Approximate values: calculated results with some random noise added.

In this work, the electron barrier from the first layer into the second for the Cd0.6875Mg0.3125S0.5Se0.5/ZnSe0.3125Te0.6875 interface on InP(001) at the approximate HSE06+SOC level is about 0.83 eV.
Property: valence offset (film less substrate); system: rhombohedral Al2O3 (0001) on top of cubic GeTe (111); approximate r2SCAN+rVV10 with HSE06 band edges value: -3.35 eV.
Next is Ga substituting for Ge or Si at the Si0.75Ge0.25/Si(110) heterointerface (1.19×10¹⁴ cm⁻²) (remark: the alloy is an ordered stand-in), where approximate r2SCAN meta-GGA puts the energy relative to the main interface site (in place of Si, in the interior of Si) at 0.12 eV.
Within the approximate HSE06 hybrid DFT approximation, the transition level below conduction band (+2/0) for a sulfur-on-arsenic substitution neighboring a tellurium-on-arsenic substitution in zinc-blende GaAs (remark: the host may rearrange around S_As–Te_As(0)) takes the value about -0.2 eV.
If you need the hole barrier from the first layer into the second for Zn0.375Cd0.625S0.4375Te0.5625/Hg0.625Cd0.375S0.6875Te0.3125 on ZnTe(001), approximate HSE06+SOC gives -0.09 eV.
Going by approximate r2SCAN meta-GGA, the energy relative to the main interface site (in place of Ga, in the interior of GaAs) for Cd substituting for Al or Ga at the Al0.25Ga0.75As/GaAs(001) interface (1.56×10¹⁴ cm⁻²) should be 0.0 eV.
